Machine-learning estimates, not calculations

Compound & Theory & Remark & Work of separation per unit area [J/m²] \\
\hline
CoPt(101) [P4/mmm] on V$_{5}$Si$_{3}$(101) [I4/mcm] & ML-r²SCAN+rVV10 & - & 4.4 \\
V$_{3}$Ge(100) [Pm-3n] on PtSn(10-11) [P6$_{3}$/mmc] & ML-r²SCAN+rVV10 & - & 3.37 \\
Pt$_{3}$Si(10-1) [C2/m] on Ru(10-10) [P6$_{3}$/mmc] & ML-r²SCAN+rVV10 & - & 4.17 \\
Ta$_{2}$C(10-10) [P-3m1] on Pd(111) [Fm-3m] & ML-r²SCAN+rVV10 & - & 5.71 \\
Mo(100) [Im-3m] on Cu$_{2}$HgSiTe$_{4}$(001) [I-42m] & ML-r²SCAN+rVV10 & this method failed a lab check: work of separation & 3 \\
NbPd$_{3}$(001) [I4/mmm] on PaAs(100) [Fm-3m] & ML-r²SCAN+rVV10 & - & 3.77 \\
Zn(0001) [P6$_{3}$/mmc] on ZrB$_{12}$(100) [Fm-3m] & ML-r²SCAN+rVV10 & - & 1.97 \\
Cmcm Gd3NbO7(010) on I-42d CaGeN2(001) & ML-r²SCAN+rVV10 & - & 1.59 \\